crystal; space group; system; theory; remark; (1+/0) level relative to the valence band maximum [eV]
BiFeMnO6Sr; R3; interstitial oxygen; ML-DD-RSH-CAM; further charges may be stable; 1.00
GaBiF6; R-3; F vacancy; ML-r2SCAN with HSE06 band edges; further charges may be stable; 4.14